BaRh2Zn9 in C2/c, monoclinic by ML-r2SCAN meta-GGA -> elastic constant (C33) 133 GPa